Calculated results with some random noise added

## 3C-SiC [F-43m], migration of the Mo interstitial, singly positive, unpaired electrons: 1
approximate r2SCAN results
energy barrier for three-dimensional migration: 2.36 eV

## hexagonal BN [P63/mmc], migration of the Br interstitial, singly positive
approximate HSE06 results
(0 0 1) in-plane migration barrier: 0.14 eV